ML-r²SCAN with HSE06 band edges predicts that Ca5Sb3 on c-BN(001) (remark: this method failed a lab check) has an electron barrier of 3.18 eV. ML-r²SCAN with HSE06 band edges predicts that a TiGa₃/Ge(110) Schottky contact (remark: this method failed a lab check) has an electron barrier of 0.53 eV. ML-r²SCAN with HSE06 band edges predicts that a ZrCu₅/BAs(001) Schottky contact (remark: this method failed a lab check) has an electron barrier of 1.16 eV. ML-r²SCAN with HSE06 band edges gives a ZrRuSi/3C-SiC(001) Schottky contact (remark: this method failed a lab check) an electron barrier of 0.38 eV. ML-r²SCAN with HSE06 band edges gives ScSe on 3C-SiC(110) (remark: this method failed a lab check) an electron barrier of 0.77 eV. ML-r²SCAN with HSE06 band edges gives IrGa on AlGaSb2(001) (remark: this method failed a lab check) an electron barrier of 0.46 eV. ML-r²SCAN with HSE06 band edges gives a NbRh₃/InAlP₂(110) Schottky contact (remark: this method failed a lab check) an electron barrier of 1.07 eV. ML-r²SCAN with HSE06 band edges predicts that a ScPt/GaAs(110) Schottky contact (remark: this method failed a lab check) has an electron barrier of 0.49 eV. ML-r²SCAN with HSE06 band edges predicts that a CuSe₂/diamond(110) Schottky contact (remark: this method failed a lab check) has an electron barrier of 3.46 eV. ML-r²SCAN with HSE06 band edges gives a HfMo₂/ZnTe(001) Schottky contact (remark: this method failed a lab check) an electron barrier of 1.24 eV. ML-r²SCAN with HSE06 band edges predicts that a CrB/In₂AsP(110) Schottky contact (remark: this method failed a lab check) has an electron barrier of -0.23 eV. ML-r²SCAN with HSE06 band edges predicts that Sb on ZnO(0001) (remark: this method failed a lab check) has an electron barrier of -0.48 eV.